# Estimates from a network trained on simulations for materials that may not exist

glassy (SiO2)0.494(Al2O3)0.171(GeO2)0.241(La2O3)0.095 by ML-r2SCAN with HSE06's shift (remark: a learned potential made the glass; this method failed a lab check) -> predicted Tauc gap energy E_T 6.05 eV